Please note that all values here are machine-learned estimates of the indicated method's results, not actual calculations or measurements. Some random noise has been added.

Density functional theory with ML-HSE06 puts the E$_{bind}$ (neutral defects, > 0 is attractive) for interstitial B next to interstitial H in zinc-blende SiGe (F-43m, an ordered alloy) at about 2.5 eV.
What does ML-HSE06 give for the interstitial trapping energy (energy before capture minus energy after, neutral charge states throughout) of elemental silicon-I containing one Na atom in an interstitial position attached to the vacancy-centred SeV cluster? about 2.3 eV.
Our ML-HSE06 estimate of the E$_{b}$ for neutral defects (isolated defects minus complex) for Pt in an interstitial position next to Fe in an interstitial position (Pt$_{\mathrm{i}}$–Fe$_{\mathrm{i}}$) in Si-I is about 2.0 eV.
We report the ML-HSE06 pair binding energy for neutral pair from neutral constituents (positive means attraction) for a Nb atom occupying a Si lattice site neighboring N at an interstitial site in zinc-blende Si0.5Ge0.5 (ordered mixed crystal) as 2.7 eV.
We report the ML-HSE06 E<sub>bind</sub> for neutral pair from neutral constituents (energy cost of separating the pair) for substitutional vanadium next to substitutional fluorine in diamond-cubic Ge as 1.8 eV.
This section concerns the defect in diamond cubic Si (No. 227) made by adding an interstitial Pt atom to a vacancy with one Zn on neighbouring lattice sites, whose trap binding energy (last interstitial only, all species neutral, positive if trapped) in ML-HSE06 is 4.29 eV.
Estimated binding energy (positive if they attract) (between neutral defects) for the Ru_{Si}-Cl_{Si} complex in diamond cubic silicon (#227) (ML-HSE06): 1.9 eV.
We consider a C–Mg defect pair (C_Si–Mg_Ge) in zinc blende Si₀.₅Ge₀.₅ (F4̄3m, alloy with ordered site occupancy), for which the ML-HSE06 binding energy (neutral pair from neutral constituents, positive if bound) is 1.6 eV.
Applied to H at a substitutional site adjacent to Sr at a substitutional site (HGe–SrGe) in germanium, ML-HSE06 gives the pair binding energy for neutral defects (> 0 is attractive) as 2.5 eV.
Property: total binding energy; system: the vacancy-centred AsGa2V cluster in diamond cubic silicon (remark: all defects neutral); ML-HSE06 value: 4.6 eV.
What does ML-HSE06 give for the binding energy (positive if they attract) (between neutral defects) of the Au–Mn complex (Au_i–Mn_Ge) in zinc-blende SiGe (F-43m, cubic, an ordered alloy)? 1.5 eV.
Note that the ML-HSE06 incremental binding energy (separate cluster and interstitial minus the combined complex, all neutral) for the Se2V cluster in silicon (Si) after capturing the Zr_i defect is about 2.3 eV.
Our ML-HSE06 estimate of the interstitial detachment energy (cost of moving the added interstitial far from the cluster, all species neutral) for a vacancy decorated with four Bi on adjacent substitutional sites in diamond cubic Si (Fd-3m) with Al at an interstitial site attached is 1.0 eV.
Q: What is the ML-HSE06 binding energy (positive if they attract) (between neutral defects) for a defect pair of substitutional lanthanum and substitutional lithium in diamond-cubic germanium? A: 2.72 eV.
If you need the binding energy (positive if they attract) (between neutral defects) for a substitutional ruthenium impurity at the germanium site adjacent to interstitial carbon (Ru_Ge–C_i) in zinc-blende Si0.5Ge0.5 (F-43m, chemically ordered alloy), ML-HSE06 gives 1.51 eV.
